# Estimates from a network trained on simulations for known or invented materials (not first-principles results)

Calculations on the interface between amorphous Si0.8Al0.2O1.63N0.18 and GaN with ML-r2SCAN with hybrid band edges (remark: a learned potential made the glass; this method failed a lab check) yield a CBO (Si0.8Al0.2O1.63N0.18 relative to GaN) of 3.8 eV.
Calculations on the interface between amorphous Ta0.8Zr0.2O2.4 and ML WSe2 with ML-r2SCAN with hybrid band edges (remark: a learned potential made the glass; this method failed a lab check) yield a CBO (Ta0.8Zr0.2O2.4 relative to WSe2) of 0.4 eV.
With ML-r2SCAN with hybrid band edges, we obtain for amorphous ZrYO3 on GaN (remark: a learned potential made the glass; this method failed a lab check) a CBO (ZrYO3 relative to GaN) of 1.4 eV.
With ML-r2SCAN with hybrid band edges, we obtain for the interface between amorphous Ta0.6Si0.4O2.3 and Ge (remark: a learned potential made the glass; this method failed a lab check) a CBO (Ta0.6Si0.4O2.3 relative to Ge) of 2.0 eV.
Calculations on the interface between amorphous Pr0.6P0.4O2 and 4H-SiC with ML-r2SCAN with hybrid band edges (remark: a learned potential made the glass; this method failed a lab check; 4f levels left out) yield a CBO (Pr0.6P0.4O2 relative to 4H-SiC) of 2.1 eV.
With ML-r2SCAN with hybrid band edges, we obtain for the interface between amorphous La0.6Zr0.4O1.7 and GaN (remark: a learned potential made the glass; this method failed a lab check) a CBO (La0.6Zr0.4O1.7 relative to GaN) of 1.7 eV.
Calculations on the interface between amorphous Ta0.7Sm0.3O2.2 and GaN with ML-r2SCAN with hybrid band edges (remark: a learned potential made the glass; this method failed a lab check; 4f levels left out) yield a CBO (Ta0.7Sm0.3O2.2 relative to GaN) of 1.5 eV.
With ML-r2SCAN with hybrid band edges, we obtain for the interface between amorphous P2Hf2O9 and GaN (remark: a learned potential made the glass; this method failed a lab check) a CBO (P2Hf2O9 relative to GaN) of 3.4 eV.
With ML-r2SCAN with hybrid band edges, we obtain for the interface between amorphous Al0.5Zn0.5O0.91N0.23 and GaAs (remark: a learned potential made the glass; this method failed a lab check) a CBO (Al0.5Zn0.5O0.91N0.23 relative to GaAs) of 0.6 eV.
With ML-r2SCAN with hybrid band edges, we obtain for the interface between amorphous Ga0.7La0.3O1.09N0.27 and 4H-SiC (remark: a learned potential made the glass; this method failed a lab check) a CBO (Ga0.7La0.3O1.09N0.27 relative to 4H-SiC) of -0.4 eV.
With ML-r2SCAN with hybrid band edges, we obtain for amorphous Si2In2O7 on GaN (remark: a learned potential made the glass; this method failed a lab check) a CBO (Si2In2O7 relative to GaN) of 0.3 eV.
With ML-r2SCAN with hybrid band edges, we obtain for the interface between amorphous Be0.7Si0.3O1.3 and 4H-SiC (remark: a learned potential made the glass; this method failed a lab check) a CBO (Be0.7Si0.3O1.3 relative to 4H-SiC) of 2.3 eV.
Calculations on amorphous Si0.6Pr0.4O1.8 on InAs with ML-r2SCAN with hybrid band edges (remark: a learned potential made the glass; this method failed a lab check; 4f levels left out) yield a CBO (Si0.6Pr0.4O1.8 relative to InAs) of 4.2 eV.
Calculations on the interface between amorphous Ga0.7La0.3O1.5 and GaN with ML-r2SCAN with hybrid band edges (remark: a learned potential made the glass; this method failed a lab check) yield a CBO (Ga0.7La0.3O1.5 relative to GaN) of 1.0 eV.
Calculations on the interface between amorphous Hf0.9Sc0.1O1.95 and GaAs with ML-r2SCAN with hybrid band edges (remark: a learned potential made the glass; this method failed a lab check) yield a CBO (Hf0.9Sc0.1O1.95 relative to GaAs) of 2.1 eV.
With ML-r2SCAN with hybrid band edges, we obtain for amorphous GaPO4 on GaN (remark: a learned potential made the glass; this method failed a lab check) a CBO (GaPO4 relative to GaN) of 2.8 eV.
With ML-r2SCAN with hybrid band edges, we obtain for the interface between amorphous Ga0.8Al0.2O1.5 and InAs (remark: a learned potential made the glass; this method failed a lab check) a CBO (Ga0.8Al0.2O1.5 relative to InAs) of 1.6 eV.
With ML-r2SCAN with hybrid band edges, we obtain for the interface between amorphous GaNdO3 and ML MoS2 (remark: a learned potential made the glass; this method failed a lab check; 4f levels left out) a CBO (GaNdO3 relative to MoS2) of 2.5 eV.
With ML-r2SCAN with hybrid band edges, we obtain for the interface between amorphous Ti0.9Si0.1O2 and InSb (remark: a learned potential made the glass; this method failed a lab check) a CBO (Ti0.9Si0.1O2 relative to InSb) of 1.9 eV.
With ML-r2SCAN with hybrid band edges, we obtain for amorphous La0.6Al0.4O1.5 on AlGaAs2 (remark: a learned potential made the glass; this method failed a lab check) a CBO (La0.6Al0.4O1.5 relative to AlGaAs2) of 1.5 eV.
With ML-r2SCAN with hybrid band edges, we obtain for the interface between amorphous Si0.8Ta0.2O2.1 and GaN (remark: a learned potential made the glass; this method failed a lab check) a CBO (Si0.8Ta0.2O2.1 relative to GaN) of 2.8 eV.
With ML-r2SCAN with hybrid band edges, we obtain for amorphous Al1O0.6N0.6 on 4H-SiC (remark: a learned potential made the glass; this method failed a lab check) a CBO (Al1O0.6N0.6 relative to 4H-SiC) of 0.4 eV.
Calculations on the interface between amorphous Tm0.6La0.4O1.5 and 4H-SiC with ML-r2SCAN with hybrid band edges (remark: a learned potential made the glass; this method failed a lab check; 4f levels left out) yield a CBO (Tm0.6La0.4O1.5 relative to 4H-SiC) of 0.1 eV.
Calculations on the interface between amorphous Ta2Zr2O9 and InGaP2 with ML-r2SCAN with hybrid band edges (remark: a learned potential made the glass; this method failed a lab check) yield a CBO (Ta2Zr2O9 relative to InGaP2) of 1.3 eV.
With ML-r2SCAN with hybrid band edges, we obtain for the interface between amorphous Hf0.9P0.1O2.05 and 4H-SiC (remark: a learned potential made the glass; this method failed a lab check) a CBO (Hf0.9P0.1O2.05 relative to 4H-SiC) of 1.2 eV.
Calculations on the interface between amorphous Nd0.7Ta0.3O1.1N0.47 and GaN with ML-r2SCAN with hybrid band edges (remark: a learned potential made the glass; this method failed a lab check; 4f levels left out) yield a CBO (Nd0.7Ta0.3O1.1N0.47 relative to GaN) of 1.2 eV.
Calculations on the interface between amorphous Sr2La2O5 and 4H-SiC with ML-r2SCAN with hybrid band edges (remark: a learned potential made the glass; this method failed a lab check) yield a CBO (Sr2La2O5 relative to 4H-SiC) of -0.4 eV.
Calculations on amorphous Hf0.7P0.3O2.15 on 4H-SiC with ML-r2SCAN with hybrid band edges (remark: a learned potential made the glass; this method failed a lab check) yield a CBO (Hf0.7P0.3O2.15 relative to 4H-SiC) of 1.8 eV.
Calculations on the interface between amorphous Al0.5Zr0.5O1.27N0.32 and In2AsP with ML-r2SCAN with hybrid band edges (remark: a learned potential made the glass; this method failed a lab check) yield a CBO (Al0.5Zr0.5O1.27N0.32 relative to In2AsP) of 2.5 eV.
Calculations on the interface between amorphous Cr2Ti2O7 and ML MoSe2 with ML-r2SCAN with hybrid band edges (remark: a learned potential made the glass; this method failed a lab check) yield a CBO (Cr2Ti2O7 relative to MoSe2) of 0.1 eV.
Calculations on the interface between amorphous Si0.9Tm0.1O1.95 and GaN with ML-r2SCAN with hybrid band edges (remark: a learned potential made the glass; this method failed a lab check; 4f levels left out) yield a CBO (Si0.9Tm0.1O1.95 relative to GaN) of 3.8 eV.
Calculations on the interface between amorphous Hf0.6Y0.4O1.8 and ML WSe2 with ML-r2SCAN with hybrid band edges (remark: a learned potential made the glass; this method failed a lab check) yield a CBO (Hf0.6Y0.4O1.8 relative to WSe2) of 2.1 eV.